Predictions of a model fitted to DFT for known or invented materials (not calculations).

- Tc₂PaYBa in P3̄m1, trigonal: ML-r2SCAN colour CIELAB (L*) 78
- Al₃Ga₂Y in C2/m, monoclinic: ML-r2SCAN colour CIELAB (L*) 87
- Cd₃NiY₂ in Pmm2, orthorhombic: ML-r2SCAN colour CIELAB (L*) 79
- NiSc₆B₂ in I4/mcm, tetragonal: ML-r2SCAN colour CIELAB (L*) 75
- BiAg₂Ca₈ in C2/m, monoclinic: ML-r2SCAN colour CIELAB (L*) 79
- Pt₃Ru₁₀Ir₅Sc₁₈ in Immm, orthorhombic: ML-r2SCAN colour CIELAB (L*) 72
- Au₂AgCu₄Mg₆Y₃ in R3m, rhombohedral: ML-r2SCAN colour CIELAB (L*) 82
- UAsSe in Ibam, orthorhombic: ML-r2SCAN colour CIELAB (L*) 66